Calculated results with some random noise added

With approximate hybrid DFT (HSE06), we obtain for P hopping between interstitial positions in 4H-SiC (P6₃mc, no. 186) (charge state -1) a 2D migration barrier in the (0 0 1) plane of 0.98 eV.
With approximate hybrid DFT (HSE06), we obtain for Sn migration by the vacancy mechanism in Si (Fd-3m) (diamond-cubic, on Si's site, paired with a vacancy of Si, charge -1, unpaired electrons: 1) a ΔEm for 3D migration of 1.43 eV.
Calculations on an interstitial H atom neighboring Ge incorporated on the Al sublattice (Hᵢ–Ge_Al) in wurtzite AlN with approximate hybrid DFT (HSE06) yield a binding energy of the complex (energy cost of separating the pair) for Fermi energy at the conduction band edge of -0.2 eV.
With approximate hybrid DFT (HSE06), we obtain for P incorporated on the Si sublattice neighboring O incorporated on the N sublattice (P_Si–O_N) in β-Si₃N₄ (remark: some electrons of O_N–P_Si(-4) may be the host's own; O_N–P_Si(-4) may not be converged; the host may rearrange around O_N(-3); some electrons of O_N(-3) may be the host's own; some electrons of P_Si(-3) may be the host's own) a binding energy of the complex (energy cost of separating the pair) for Fermi energy at the conduction band edge of 0.12 eV.
Calculations on Ti hopping between interstitial positions in diamond-cubic Ge (Fd-3m, no. 227) (charge state +1, unpaired electrons: 3) with approximate hybrid DFT (HSE06) yield a ΔEm for 3D migration of 1.91 eV.
With approximate hybrid DFT (HSE06), we obtain for Si incorporated on the Hf sublattice neighboring Lu incorporated on the Hf sublattice (Si_Hf–Lu_Hf) in monoclinic HfO₂ (P2₁/c, no. 14) a binding energy of the complex (energy cost of separating the pair) for Lu_Hf⁻¹ + Si_Hf⁺¹ -> (Lu_Hf-Si_Hf)⁰ of 0.83 eV.
Calculations on F on O's site next to Zr on Al's site in α-Al2O3 (R-3c) with approximate hybrid DFT (HSE06) yield a binding energy of the complex (energy cost of separating the pair) for F_O⁻¹ + Zr_Al⁻¹ -> (F_O-Zr_Al)⁻² of 2.55 eV.
With approximate DFT (r2SCAN), we obtain for O migration by the interstitial mechanism in TiC (Fm-3m) (rock-salt) a ΔEm for 3D migration of 4.49 eV.